* tetragonal Sm3Ti8Co6Ge10 (No. 100): ML-r2SCAN meta-GGA stiffness matrix element C44 71 GPa
* monoclinic C8H12Br2O4 (No. 14), bromine vacancy: ML-DD-RSH-CAM (remark: further charges may be stable) (+/0) thermodynamic transition level below the conduction band edge 4.7 eV